Machine-learning estimates, not calculations

{"compound": "4H-SiC", "space_group": "P63mc", "system": "F on C's site next to S on C's site", "method": "ML-estimated HSE06 hybrid DFT", "remark": "shallow levels aren't counted", "transition level ε(+1/0) measured from the VBM [eV]": 2.76}
{"compound": "alpha-quartz SiO2", "space_group": "P3221", "system": "Ga on Si's site next to Lu on Si's site", "method": "estimated HSE06 hybrid DFT", "E_bind (Ga_{Si}′ + Lu_{Si}^{×} → (Ga_{Si}-Lu_{Si})′, positive means attraction) [eV]": 0.57}
{"compound": "rutile titanium dioxide", "system": "interstitial tellurium diffusion, -2 charge state", "method": "ML-r2SCAN meta-GGA", "migration barrier [eV]": 1.44}
{"compound": "ZnO (zinc oxide)", "system": "complex formed by a lutetium-for-zinc substitution and a sodium-for-zinc substitution (Lu_{Zn}–Na_{Zn})", "method": "ML-predicted HSE06 hybrid DFT", "E_bind (E_F at the VBM, positive means attraction) [eV]": 0.51}
{"compound": "polar orthorhombic hafnium oxide", "system": "interstitial nitrogen diffusion, -3 charge state", "method": "ML-estimated r2SCAN meta-GGA", "migration barrier [eV]": 1.3}
{"compound": "HfZrO4", "space_group": "Pc", "system": "N on O's site next to interstitial O, an ordered alloy", "method": "ML-predicted HSE06 hybrid DFT", "E_bind (neutral defects, positive means attraction) [eV]": 1.3}
{"compound": "AlN (aluminum nitride)", "system": "vacancy-mediated sulfur diffusion on the nitrogen sublattice, neutral", "method": "ML-HSE06 hybrid DFT", "migration barrier [eV]": 5.21}
{"compound": "wurtzite GaN", "space_group": "P63mc", "system": "Fe on Ga's site next to Hf on Ga's site", "method": "ML-estimated HSE06 hybrid DFT", "E_bind (E_F at the CBM, positive means attraction) [eV]": 0.7}
{"compound": "monoclinic ZrO2", "space_group": "P21/c", "system": "Cl on O's site next to In on Zr's site", "method": "estimated HSE06 hybrid DFT", "E_bind (E_F at the CBM, positive means attraction) [eV]": 0.9}
{"compound": "sinoite (disilicon dinitride oxide)", "system": "complex formed by a tellurium-for-nitrogen substitution and an oxygen vacancy (Te_{N}–V_{O})", "method": "surrogate HSE06 hybrid DFT", "remark": "shallow levels aren't counted", "transition level ε(+1/0) measured from the VBM [eV]": 4.58}
{"compound": "bixbyite indium oxide", "space_group": "Ia-3, no. 206", "system": "complex formed by a zirconium-for-indium substitution and an interstitial carbon atom (Zr_{In}–C_{i})", "method": "estimated HSE06 hybrid DFT", "remark": "shallow levels aren't counted", "transition level ε(+3/+1) measured from the VBM [eV]": 1.99}
{"compound": "Ge (germanium)", "system": "interstitial antimony diffusion, neutral", "method": "estimated r2SCAN meta-GGA", "migration barrier [eV]": 0.64}
{"compound": "zinc-blende InP", "space_group": "F-43m", "system": "S on P's site next to interstitial Mn", "method": "estimated HSE06 hybrid DFT", "remark": "shallow levels aren't counted", "transition level ε(+2/+1) measured from the VBM [eV]": 0.61}
{"compound": "α-quartz GeO2", "space_group": "P3121", "system": "Be on Ge's site next to Cl on O's site", "method": "surrogate HSE06 hybrid DFT", "E_bind (Be_{Ge}^{×} + Cl_{O}^{•} → (Be_{Ge}-Cl_{O})^{•}, positive means attraction) [eV]": 1.53}
{"compound": "diamond (carbon)", "system": "complex formed by scandium at a substitutional site and titanium at a substitutional site (Sc_{C}–Ti_{C})", "method": "ML-estimated HSE06 hybrid DFT", "E_bind (E_F at the CBM, positive means attraction) [eV]": -0.16}
{"compound": "fluorite-type calcium fluoride", "system": "interstitial molybdenum diffusion, +2 charge state", "method": "ML-estimated HSE06 hybrid DFT", "migration barrier [eV]": 2.01}